Machine-learning estimates for known or invented materials (not simulated directly).

Ga<sub>2</sub>Lu<sub>4</sub>Pb<sub>3</sub>S<sub>12</sub>(111) slab in P-1, triclinic by ML-r²SCAN -> E<sub>vac</sub> − E<sub>VBM</sub> 5.62 eV
NaLaTe2 in P63/mmc, (30-31) surface by ML-r²SCAN -> E<sub>vac</sub> − E<sub>VBM</sub> 4.93 eV
Zn2HfSe4 in Cmmm, (201) surface by ML-r2SCAN+rVV10 -> E<sub>vac</sub> − E<sub>VBM</sub> 5.81 eV
BaLa<sub>2</sub>O<sub>6</sub>Ti(10-14) slab in R-3, rhombohedral by ML-r²SCAN -> E<sub>vac</sub> − E<sub>VBM</sub> 5.27 eV
Cs3(NH3)4F3 in I-43d, (100) surface by ML-r²SCAN -> E<sub>vac</sub> − E<sub>VBM</sub> 5.43 eV
As<sub>3</sub>HgIn<sub>3</sub>S(120) slab in Pmn2<sub>1</sub>, orthorhombic by ML-r²SCAN -> E<sub>vac</sub> − E<sub>VBM</sub> 5.27 eV
Y2GaBN4 in I-42m, (102) surface by ML-r²SCAN -> E<sub>vac</sub> − E<sub>VBM</sub> 3.66 eV
CoAl2Cr2O7 in R-3c, (0001) surface by ML-r²SCAN -> E<sub>vac</sub> − E<sub>VBM</sub> 4.52 eV